## amorphous SiLaOxNy (Si:La = 75:25, O:N = 86:14)
ML-r²SCAN results
remark: a learned potential made the glass
E_form: -2.8 eV atom⁻¹

## amorphous Ti45Si28Y27 oxynitride with 29% N
ML-r²SCAN results
remark: a learned potential made the glass
E_form: -2.6 eV atom⁻¹

## amorphous Sb0.54S0.46
ML-r2SCAN+D3 results
remark: a learned potential made the glass
E_form: -0.1 eV atom⁻¹

## amorphous Ta0.32Ge0.23Te0.45
ML-r2SCAN+D3 results
remark: a learned potential made the glass
E_form: -0.6 eV atom⁻¹

## amorphous Si0.05Sb0.31Se0.58S0.06
ML-r2SCAN+D3 results
remark: a learned potential made the glass
E_form: -0.2 eV atom⁻¹

## amorphous Te37Ge11Ga9S43
ML-r2SCAN+D3 results
remark: a learned potential made the glass
E_form: -0.2 eV atom⁻¹

## amorphous CaSiScOxNy (Ca:Si:Sc = 56:33:11, O:N = 68:32)
ML-r²SCAN results
remark: a learned potential made the glass
E_form: -2.6 eV atom⁻¹

## amorphous Si62Sc31Ta7 oxynitride with 10% N
ML-r²SCAN results
remark: a learned potential made the glass
E_form: -2.9 eV atom⁻¹

## amorphous Si77La18Mg5 oxide
ML-r²SCAN results
remark: a learned potential made the glass
E_form: -3.1 eV atom⁻¹

## amorphous Si0.76Y0.14Sr0.1O1.83
ML-r²SCAN results
remark: a learned potential made the glass
E_form: -3.1 eV atom⁻¹

## amorphous Y47Si40Al13 oxide
ML-r²SCAN results
remark: a learned potential made the glass
E_form: -3.4 eV atom⁻¹

## amorphous Si0.48Al0.38Sc0.14O1.74
ML-r²SCAN results
remark: a learned potential made the glass
E_form: -3.1 eV atom⁻¹

## amorphous Si0.7Al0.12Mg0.09Ti0.09O1.85
ML-r²SCAN results
remark: a learned potential made the glass
E_form: -3.0 eV atom⁻¹

## amorphous AlSiOxNy (Al:Si = 69:31, O:N = 79:21)
ML-r²SCAN results
remark: a learned potential made the glass
E_form: -2.6 eV atom⁻¹

## amorphous Ta0.06As0.44Te0.21Se0.29
ML-r2SCAN+D3 results
remark: a learned potential made the glass
E_form: 0.0 eV atom⁻¹

## amorphous GeOxNy (O:N = 86:14)
ML-r²SCAN results
remark: a learned potential made the glass
E_form: -1.9 eV atom⁻¹

## amorphous Al67Si30Mg3 oxide
ML-r²SCAN results
remark: a learned potential made the glass
E_form: -3.0 eV atom⁻¹

## amorphous ScSiSrOxNy (Sc:Si:Sr = 52:37:11, O:N = 71:29)
ML-r²SCAN results
remark: a learned potential made the glass
E_form: -2.8 eV atom⁻¹

## amorphous LaSiMgTiOxNy (La:Si:Mg:Ti = 33:32:32:3, O:N = 77:23)
ML-r²SCAN results
remark: a learned potential made the glass
E_form: -2.7 eV atom⁻¹

## amorphous As0.65Se0.35
ML-r2SCAN+D3 results
remark: a learned potential made the glass
E_form: 0.0 eV atom⁻¹

## amorphous Si52Al40Ta8 oxynitride with 30% N
ML-r²SCAN results
remark: a learned potential made the glass
E_form: -2.3 eV atom⁻¹

## amorphous Si75Ti25 oxynitride with 37% N
ML-r²SCAN results
remark: a learned potential made the glass
E_form: -2.2 eV atom⁻¹

## amorphous Ge0.24As0.06S0.7
ML-r2SCAN+D3 results
remark: a learned potential made the glass
E_form: -0.2 eV atom⁻¹

## amorphous Ga0.05Ge0.31Si0.06Se0.58
ML-r2SCAN+D3 results
remark: a learned potential made the glass
E_form: -0.3 eV atom⁻¹